Machine-learning estimates, not calculations

When interstitial Cl next to interstitial Na in rutile SnO2 is calculated with ML-predicted HSE06, the fixed-charge binding energy for Cl_i(+1) + Na_i(+1) → Cl_i–Na_i(+2) is -0.08 eV. When one S atom in place of a host O atom as a nearest neighbour of Sn at a site normally held by Ge in alpha-quartz GeO2 [P3121] is calculated with surrogate HSE06, the binding energy (positive if they attract) (S_O(+2) + Sn_Ge(0) → S_O–Sn_Ge(+2)) is 0.33 eV. We ran ML-predicted HSE06 on S on O's site next to interstitial N in bixbyite Y2O3 and found that its neutral-state association energy is 0.55 eV. When interstitial Cl beside Zn on the In site in zinc-blende InP is calculated with estimated HSE06, the binding energy (positive if they attract) (Zn_In(-1) + Cl_i(-1) → Zn_In–Cl_i(-2)) is -0.1 eV. We ran ML-HSE06 on a complex of the Be interstitial and the Co interstitial at nearest-neighbour separation in θ-Al2O3 and found that its pair binding energy for a Fermi level at the conduction band's bottom is 0.71 eV. We ran ML-HSE06 on a vacancy on the Mg sublattice in the first coordination shell of one Nb atom in place of a host Mg atom in B1 MgO and found that its binding energy in the neutral charge state is 9.21 eV. When O on Se's site next to Ti on W's site in bulk 2H-WSe2 is calculated with ML-HSE06, the binding energy for O_Se(0) + Ti_W(0) → O_Se–Ti_W(0) is 0.4 eV. When the N_i defect paired with the Zr_In substitutional defect at nearest-neighbour distance in InGaZnO4 [P2/m] (an ordered alloy) is calculated with ML-estimated HSE06, the binding energy of the pair in charge state +1 is 0.32 eV. When P on Si's site next to interstitial Mn in silicon is calculated with ML-HSE06, the Fermi-level-dependent binding energy at the valence band's top is -0.72 eV. When Li substituting for Ga immediately neighbouring a single Si atom replacing Ga in zinc-blende GaP is calculated with ML-HSE06, the binding energy for E_F pinned at the valence band's top is 0.39 eV. We ran surrogate HSE06 on a nearest-neighbor pair of Zn substituting for Si and P on the Si site in α-quartz SiO2 and found that its binding energy (positive if they attract) (between neutral defects) is 6.29 eV. When the nearest-neighbour configuration of the C interstitial and one La atom in place of a host Zn atom in zinc-blende ZnSe is calculated with ML-HSE06, the binding energy of the +1 complex is 0.39 eV.